Neural-network predictions for known or invented materials (not simulated directly).

With ML-r²SCAN+rVV10, we obtain for Cr(110) on LiF(110) (rock salt structure) (remark: this method failed a lab check) a work of separation of 0.75 J/m².